Estimates, from a fitted model

Columns: ML-estimated bandgap [eV]; ML-estimated volume modulus [GPa]
BiErO₈P₂ = 4.41 93
HgSe₀.₂₉S₀.₇₁ = 0.70 57
BrF₂N = 4.11 6.2
CrGd₄O₉P (Aea2) = 3.10 136
CsMo₃NaO₁₀ = 3.41 32.3
Bi₀.₅₈B₁.₄₂BrIO₂ = 2.61 21.5
Yb4Sn3Br6 = 1.20 27.0
BiRbTe₂ = 0.58 27.6